Neural-network predictions

Si₀.₇₉La₀.₂₁O₁.₉ glass by ML-r2SCAN with HSE06's shift (remark: a learned potential made the glass; this method failed a lab check) → estimated Tauc-plot optical bandgap 6.58 eV
RhSnF₇ (P2₁) by ML-DFT (r2SCAN) → E_f -2.26 eV per atom